Machine-learning estimates for materials that may not exist

ScTaC2 [#194] by ML-r2SCAN => shear modulus 166 GPa
Ag5Li2Te2 [#129] by ML-r2SCAN => shear modulus 15.0 GPa
K2BrCl [R-3m] by ML-r²SCAN+rVV10 => shear modulus 9.7 GPa
V2CrIr5 [#55] by ML-r2SCAN => shear modulus 171 GPa
UPtIn [#189] by ML-r2SCAN => shear modulus 41.8 GPa
CuAl3O6 [#2] by ML-r2SCAN => shear modulus 113 GPa
Mg4Ga3SnRu5 [#115] by ML-r2SCAN => shear modulus 63 GPa
Sr5LaMg6 [Immm] by ML-r2SCAN => shear modulus 13.6 GPa
ordered YMg0.5Zn0.5ScSnS5 [#2] by ML-r2SCAN => shear modulus 32.2 GPa
LiCoTe2 [#48] by ML-r²SCAN+rVV10 => shear modulus 30.2 GPa
SnAs4Au3Se2 [#44] by ML-r²SCAN+rVV10 => shear modulus 19.3 GPa
ThMgGa2 [#123] by ML-r2SCAN => shear modulus 49.1 GPa